| crystal | symmetry | system | theory | remark | result |
|---|---|---|---|---|---|
| Cs3K6Rb3In2As6 | P-1 | - | ML-DFT-r2SCAN | - | r²SCAN bandgap excluding SOC 0.83 eV |
| chalcopyrite LiGaSe2 | - | - | ML-r2SCAN and r2SCAN+rVV10 | - | highest longitudinal-optic (LO) polar mode frequency 383 1/cm |
| CeCoAl4 | Pmma | - | ML-DFT-r2SCAN | - | imaginary part of the relative permittivity at 633 nm 26.6 |
| Co2In3 | I4/mmm | - | ML-DFT-r2SCAN | - | maximum spin moment within an atomic sphere 1.38 Bohr magnetons |
| SrIr2Zn9 | I41/amd | - | ML-DFT-r2SCAN | - | ε2 at 3 eV excluding the intraband (Drude) term 12.4 |
| SrLa2Mg9 | R-3m | - | ML-DFT-r2SCAN | - | reflectance trough wavelength 523 nm |
| Na2La2B2WO10 | P21/c | - | ML-r2SCAN shifted to the HSE06 gap | - | refractive index n (λ = 589 nm) 1.90 |
| Mg2Ge | Fm-3m | aluminum dopant on a magnesium site, in the growth limit that most favours this defect | ML-r2SCAN with HSE06 band edges | further charges may be stable | formation energy E_f of the defect with charge -1 for a Fermi level at the top of the valence band 1.83 eV |
| SrPdAgW2 | P21/m | - | ML-r2SCAN+rVV10 | - | root-mean-square Fermi velocity 4.62 ×10⁵ m/s |
| Y4Na3Te | Cmmm | - | ML-r2SCAN+rVV10 | - | longitudinal wave speed cL 3.62 km/s |
| AlGaAs (43.75% Al)/InAlAs (18.75% In) heterojunction, coherently strained to (001)-oriented GaAs | - | - | ML-HSE06 + SOC | - | estimated bandgap of In0.1875Al0.8125As 1.83 eV |
| GaFeReSiGe | I-4m2 | - | ML-DFT-r2SCAN | - | density ρ 9.9 g cm⁻³ |
| Cu6Ge3Te9Se2S2 | Ccce | - | ML-r2SCAN+rVV10 | - | lattice vibrational free energy at 298 K -42 meV per atom |
| non-crystalline Hf0.92Zr0.08O0.96N0.69 | - | - | ML-r2SCAN with HSE06's shift | a learned potential made the glass; this method failed a lab check | n(633 nm) 2.441 |
| Zn2GeSe2S2 | P21/m | - | ML-r2SCAN+rVV10 shifted to the HSE06 gap | - | direct optical absorption coefficient α at λ = 589 nm 0.0 per μm |
| Zr2NbV | P4/mmm | - | ML-DFT-r2SCAN | - | reflectivity at 450 nm 51.0 % |
| AgNa3Te4 | P2/m | - | ML-r2SCAN+rVV10 | - | V/N 28.8 A^3/atom |
| TiBiMn2O5 | P4/mmm | neutral missing titanium atom, at the Ti-rich extreme | ML-r2SCAN+U | - | change in net magnetic moment 1.58 Bohr magnetons |
| trigonal CaI2(0001)/tetragonal NiSi3P4(102) heterostructure, fit 2 | - | - | ML-r2SCAN+rVV10 with HSE06 band edges | - | conduction band offset Ec(CaI2) − Ec(NiSi3P4) 1.83 eV |
| SbBiS4 | P2/m | 300 K | ML-r2SCAN+rVV10 | - | volumetric specific heat at constant volume 1.52 MJ/(m³ K) |
| Mg5PdIn2 | I4/mmm | - | ML-DFT-r2SCAN | - | imaginary part of the relative permittivity at 633 nm 16.7 |
| CaHf6Ga14Cu5Rh | R-3m | - | ML-DFT-r2SCAN | - | first (lowest) plasmon energy 15.5 eV |
| Ge2H16C9N9O12 | C2 | - | ML-r2SCAN+rVV10 | - | hydrostatic pressure coefficient of the energy gap -48 meV/GPa |
| La2ScInS6 | P21/c | - | ML-DFT-r2SCAN | - | hydrostatic pressure coefficient of the energy gap 9 meV/GPa |
| Sc2Ni6B | R-3m | - | ML-DFT-r2SCAN | - | λ × ρ0 18.8 ×10⁻¹⁶ Ω m² |
| Y2PdGa6 | P-3m1 | - | ML-DFT-r2SCAN | - | imaginary part of the relative permittivity at 633 nm 23.8 |
| CrSnTe | P4/nmm | (101) slab | ML-DFT-r2SCAN | - | average surface stress (fxx + fyy)/2 (positive in tension) 0.47 N/m |
| CrRhZnIn | F-43m | - | ML-DFT-r2SCAN | - | degree of spin polarisation at the Fermi energy 12 % |
| cubic ZrB12(111)/β-Ba2TiO4(010) Schottky contact, fit 3 | - | - | ML-r2SCAN+rVV10 with HSE06 band edges | this method failed a lab check | EF − Ev at the interface 3.37 eV |
| Ba2Sr3Ca3Ag2Sn4Ir | R3m | - | ML-DFT-r2SCAN | - | heat of formation with spin-orbit effects included -0.58 eV atom⁻¹ |
| Lu3Sc12Ga3N13 | P1 | - | ML-DFT-r2SCAN | - | minimum principal-axis bare plasma energy ħω_p,min 0.98 eV |
| Ni2Sn | Fm-3m | - | ML-r2SCAN+rVV10 | - | magnetisation μ0M 0.023 T |